Properties predicted by machine learning for possibly hypothetical materials (not simulated directly)

orthorhombic Hg₂BeTe₃ (space group Cmc2₁, no. 36), lithium at the beryllium position, optimal growth conditions for forming the defect
functional: ML-r2SCAN+rVV10 with HSE06 band edges
remark: further charges may be stable
defect formation energy with E_F halfway between the VBM and CBM: 0.0 eV

tetragonal W₃P (space group I4̄2m, no. 121)
functional: ML-GGA-PBEsol
bulk elastic modulus: 310 GPa

trigonal GaSiSe (space group P3̄m1, no. 164), temperature: 300
functional: ML-r2SCAN+rVV10
r2SCAN-BTE orientationally averaged lattice thermal conductivity at room temperature in the isotopically pure limit: 28 W/m·K

zircon-type ZrSiO₄(110) on a cubic MgAl₂O₄(111) substrate
functional: ML-r2SCAN+rVV10 with HSE06 band edges
VBM of ZrSiO₄ relative to MgAl₂O₄: -1.7 eV

Ru/a-HfSiO₄ gate stack
functional: ML-r²SCAN
remark: a learned potential made the glass; this method failed a lab check
effective workfunction Φ_eff: 4.6 eV

orthorhombic Sr₂Al₅Ta₅ (space group Pmmm, no. 47)
functional: ML-r²SCAN
bulk elastic modulus: 97 GPa

cubic ordered MgSe₀.₇₅S₀.₂₅ (space group P4̄3m, no. 215), sulfur interstitial migration, path: the easiest
functional: ML-HSE06 on a learned potential's paths
migration energy barrier: 0.7 eV

amorphous Fe-Ba-P (17 at.% Ba and 5 at.% P, balance Fe)
functional: ML-r²SCAN
remark: a learned potential made the glass
formation energy per atom: 0.1 eV atom⁻¹

amorphous Te-Ge-S (32 at.% Ge and 17 at.% S, balance Te)
functional: ML-r2SCAN+rVV10
remark: a learned potential made the glass
Young modulus: 21 GPa

La2TaO5 (space group C2/m)
functional: an ML model of an optimally tuned hybrid with spin-orbit coupling
predicted electronic band gap: 2.0 eV

NaSbO₃–Ag₀.₅K₀.₅SbO₃ heterointerface (substrate: SrTiO₃(001))
functional: an ML model of a dielectric-dependent hybrid+SOC
remark: this method failed a lab check
CBM of K₀.₅Ag₀.₅SbO₃ relative to NaSbO₃: -1.0 eV

orthorhombic silver metagermanate (Ag₂GeO₃) (space group P2₁2₁2₁, no. 19), niobium at the oxygen position
functional: ML-DD-RSH-CAM
remark: further charges may be stable
(−/0) defect level above the top of the valence band: 2.0 eV

monoclinic BaFe(HfO₃)₂ (space group C2, no. 5)
functional: ML-r2SCAN+U
electron effective mass: 1.9 mₑ

orthorhombic Zr₂₁Ni₁₀Pt₂₀ (space group Cccm, no. 66)
functional: ML-r²SCAN
heat of formation: -1.0 eV atom⁻¹

orthorhombic rubidium triborate (RbB₃O₅) (space group P2₁2₁2₁, no. 19)
functional: ML-r²SCAN
m_h*: 14 mₑ

cubic ScN(100)/fcc Pt(100) interface
functional: ML-r2SCAN+rVV10
remark: this method failed a lab check
W_sep: 2.5 J/m²